Estimates from a network trained on simulations (not first-principles results)

TiAl12 (Cmmm, orthorhombic) | ML-r2SCAN | R at λ = 650 nm: 77.3 %
CaLa2RuC4 (C2/m) | ML-r2SCAN | R at λ = 650 nm: 43.7 %